# Estimates from a network trained on simulations for materials that may not exist (not first-principles results)

Within ML-r2SCAN, monoclinic Li2MnSO4 (space group Pc) (remark: without LO-TO splitting) is found to have a maximum zone-center phonon frequency (no LO-TO splitting) of 976 cm^-1.
Within ML-r²SCAN+U, NaCrS2 (space group Cm) (remark: without LO-TO splitting) is found to have a maximum zone-center phonon frequency (no LO-TO splitting) of 347 cm^-1.